Estimates, from a fitted model

Columns: ML-estimated band gap [eV]; ML-estimated Debye temperature [K]; ML-estimated ε_∞
Pr4Si3O4 = 0.72 367 9.0
AgAlGeS3.95Se0.05 = 3.1 269 5.3
CsCd0.94Hg0.06Cl3 = 4.5 209 3.12
Mn0.9Pd0.1Bi2Se4 = 0.37 159 15.6
NaNb3(RuO3)4 = 1.1 487 8.9
CuBr0.8Cl0.2 = 3.0 163 4.10
Li0.5Na0.5H = 5.3 630 3.03
CrZnMo3O8 = 1.1 482 5.7